Estimates from a network trained on simulations (not calculations)

Crystal, Method, Remark, Estimated Tauc-plot optical bandgap [eV]
Ga24Te52S24 glass, ML-r2SCAN with HSE06's shift, a learned potential made the glass; this method failed a lab check, 0.72
"non-crystalline Si–Al–B–O–N (34.1 at.% Si, 3.1 at.% Al, 2 at.% B, 30.4 at.% O and 30.4 at.% N)", ML-r2SCAN with HSE06's shift, a learned potential made the glass; this method failed a lab check, 5.14
70.1HfO2-19.6SiO2-7.2ZrO2-3.1Al2O3 glass (mol%), ML-r2SCAN with HSE06's shift, a learned potential made the glass; this method failed a lab check, 5.59
Hf0.54Y0.46O1.018N0.501 glass, ML-r2SCAN with HSE06's shift, a learned potential made the glass; this method failed a lab check, 3.56
67HfO2-33ZnO glass (mol%), ML-r2SCAN with HSE06's shift, a learned potential made the glass; this method failed a lab check, 4.95
Se72Ta11S17 glass, ML-r2SCAN with HSE06's shift, a learned potential made the glass; this method failed a lab check, 1.44
amorphous Fe97P3 oxide, ML-r2SCAN with HSE06's shift, a learned potential made the glass; this method failed a lab check, 3.81
58.8SiO2-17.6B2O3-23.5ZrO2 glass (mol%), ML-r2SCAN with HSE06's shift, a learned potential made the glass; this method failed a lab check, 5.98
Ta36Si13Te51 glass, ML-r2SCAN with HSE06's shift, a learned potential made the glass; this method failed a lab check, 1.57
P39Si5Ge10S46 glass, ML-r2SCAN with HSE06's shift, a learned potential made the glass; this method failed a lab check, 1.95
21.2Al2O3-38.8SiO2-36.4HfO2-3.6TiO2 glass (mol%), ML-r2SCAN with HSE06's shift, a learned potential made the glass; this method failed a lab check, 4.89
Sb8As7Ge11Se74 glass, ML-r2SCAN with HSE06's shift, a learned potential made the glass; this method failed a lab check, 1.57
Si0.68Ca0.2B0.12O0.63N0.74 glass, ML-r2SCAN with HSE06's shift, a learned potential made the glass; this method failed a lab check, 5.01
amorphous C39Y34Al27 oxynitride with 12% N, ML-r2SCAN with HSE06's shift, a learned potential made the glass; this method failed a lab check, 4.91
32.5Al2O3-60.9HfO2-6.6SiO2 glass (mol%), ML-r2SCAN with HSE06's shift, a learned potential made the glass; this method failed a lab check, 5.79
amorphous Si64Hf36 oxide, ML-r2SCAN with HSE06's shift, a learned potential made the glass; this method failed a lab check, 6.18